Surrogate-model predictions

When the Ag–Zr complex (Ag(La)–Zr(Al)) in rhombohedral lanthanum aluminate (space group R-3c) is calculated with ML-HSE06, the E_bind (Ag(La)′ + Zr(Al)• ⇌ (Ag(La)-Zr(Al))×, positive if bound) is 0.47 eV.

When Sn on In's site next to interstitial Na in zinc-blende InP (space group F-43m) is calculated with estimated HSE06, the E_bind (neutral pair from neutral constituents, positive if bound) is -0.27 eV.

We ran ML-HSE06 on a pair made of an In-for-Zn substitution and a B-for-Zn substitution in ZnO and found that its E_bind (neutral pair from neutral constituents, positive if bound) is -0.36 eV.

When the In–N complex (In(W)–N(Se)) in 2H-tungsten diselenide is calculated with ML-HSE06, the E_bind (In(W)× + N(Se)× ⇌ (In(W)-N(Se))×, positive if bound) is 0.41 eV.

We ran surrogate HSE06 on the Ge–K complex (Ge(Ga)–K(i)) in wurtzite gallium nitride (space group P63mc) and found that its E_bind (neutral pair from neutral constituents, positive if bound) is -0.34 eV.

We ran surrogate HSE06 on the Cl–W complex (Cl(S)–W(Mo)) in 2H-molybdenum disulfide (space group P63/mmc) and found that its E_bind (Cl(S)• + W(Mo)× ⇌ (Cl(S)-W(Mo))•, positive if bound) is -0.01 eV.

We ran ML-HSE06 on the vacancy–Cu complex (Va(Hf)–Cu(i)) in m-hafnium oxide and found that its E_bind (Va(Hf)′′′ + Cu(i)•• ⇌ (Va(Hf)-Cu(i))′, positive if bound) is 4.41 eV.

When interstitial F next to interstitial Na in alpha-quartz SiO2 (space group P3221) is calculated with estimated HSE06, the E_bind (EF at the CBM, positive if bound) is -0.08 eV.

When the As–Re complex (As(O)–Re(Ti)) in rutile titanium dioxide (space group P42/mnm) is calculated with ML-predicted HSE06, the E_bind (neutral pair from neutral constituents, positive if bound) is 1.59 eV.

We ran surrogate HSE06 on As on Zr's site next to interstitial Na in monoclinic ZrO2 (space group P21/c) and found that its E_bind (neutral pair from neutral constituents, positive if bound) is 2.85 eV.

We ran ML-HSE06 on the Sb–Si complex (Sb(Si)–Si(N)) in β-silicon nitride (space group P63/m) and found that its E_bind (Sb(Si)′′′ + Si(N)′ ⇌ (Sb(Si)-Si(N))′′′′, positive if bound) is 1.56 eV.

We ran ML-predicted HSE06 on the Ca–N complex (Ca(Ge)–N(i)) in α-quartz germanium dioxide (space group P3121) and found that its E_bind (Ca(Ge)′′ + N(i)′ ⇌ (Ca(Ge)-N(i))′′′, positive if bound) is -0.9 eV.